| crystal | space group | system | functional | surface energy [J/m2] |
|---|---|---|---|---|
| GaCuAu2 | Fm-3m | (110) surface | ML-r2SCAN | 0.83 |